Estimated by a model fitted to DFT

Pm-3m LaB6(111) on R-3m Al4C3(0001) | ML-estimated r2SCAN+rVV10 (remark: this method failed a lab check: work of separation) | work of interfacial separation: 0.93 J/m^2
P4/mbm RbAlF4(100) with a F-43m BeTe(110) overlayer | ML-estimated r2SCAN+rVV10 | work of interfacial separation: 0.5 J/m^2
P63/mcm Y5Ge3(10-10) with an I41md TaAs(001) overlayer | ML-estimated r2SCAN+rVV10 | work of interfacial separation: 3.29 J/m^2
Fddd SrN6(001) with an I41/amd Sn(100) overlayer | ML-estimated r2SCAN+rVV10 (remark: this method failed a lab check: work of separation) | work of interfacial separation: 0.28 J/m^2
I4/mmm MoSi2(001) with a Cmcm ZrGe2(010) overlayer | ML-estimated r2SCAN+rVV10 | work of interfacial separation: 2.87 J/m^2
C2/m Sr2Ru3O10(100) with an I41md TaP(001) overlayer | ML-estimated r2SCAN+rVV10 | work of interfacial separation: 4.18 J/m^2
Fm-3m ScB12(110) on R-3m RbSmO2(10-14) | ML-estimated r2SCAN+rVV10 (remark: this method failed a lab check: work of separation) | work of interfacial separation: 1.59 J/m^2
Pmmn Ag3Sn(001) with a Cmce Ga(001) overlayer | ML-estimated r2SCAN+rVV10 | work of interfacial separation: 1.2 J/m^2
P63mc CuI(11-20) with an I4/mmm Ba2ZrS4(001) overlayer | ML-estimated r2SCAN+rVV10 | work of interfacial separation: 0.71 J/m^2
I41/amd Sn(110) with a P3121 IrGe4(0001) overlayer | ML-estimated r2SCAN+rVV10 | work of interfacial separation: 1.69 J/m^2
Pnma Pt2Ge3(201) on P4/mmm K2PdCl4(201) | ML-estimated r2SCAN+rVV10 (remark: this method failed a lab check: work of separation) | work of interfacial separation: 0.52 J/m^2
Fd-3m Pd13Te3(111) with a Pm-3m AuZn(111) overlayer | ML-estimated r2SCAN+rVV10 | work of interfacial separation: 3.26 J/m^2
P-3m1 BaMg2Bi2(0001) with a P63/mmc Mg(0001) overlayer | ML-estimated r2SCAN+rVV10 (remark: this method failed a lab check: work of separation) | work of interfacial separation: 0.74 J/m^2
P63/mmc WSe2(0001) with a Cmce Ga(100) overlayer | ML-estimated r2SCAN+rVV10 (remark: this method failed a lab check: work of separation) | work of interfacial separation: 0.42 J/m^2
P63/mcm Zr5Si3(0001) with a P63/mmc Ti2AlC(0001) overlayer | ML-estimated r2SCAN+rVV10 | work of interfacial separation: 4.07 J/m^2
P-421c Pd4Se(110) with a Pm-3m CoGa(110) overlayer | ML-estimated r2SCAN+rVV10 | work of interfacial separation: 3.29 J/m^2